* NiCo2AsO6 (space group R3): ML-r2SCAN+U electron effective mass m* 7.0 m_0
* Ca2Cu3O5 (space group Cmmm): ML-r2SCAN electron effective mass m* 2.07 m_0
* Hg2BrF2 (space group P-1): ML-r2SCAN+rVV10 electron effective mass m* 0.74 m_0
* KTlIn2Se4 (space group I422): ML-r2SCAN+rVV10 electron effective mass m* 0.47 m_0
* C13H14AgBrN2O4S2 (space group P-1): ML-r2SCAN+rVV10 electron effective mass m* 6.3 m_0
* CsScS2 (space group I-42d): ML-r2SCAN electron effective mass m* 1.34 m_0
* RbSbAs2O8 (space group P-3m1): ML-r2SCAN electron effective mass m* 0.56 m_0
* Ni2ThO4 (space group Cmmm): ML-r2SCAN+U electron effective mass m* 1.46 m_0